# A fitted model's guesses for materials that may not exist

Task: estimate the ML-r²SCAN+rVV10 result for Rb2PdCl4 (#123) (temp. 300 K).
Answer: wave-like tunneling share of κL in percent 12.3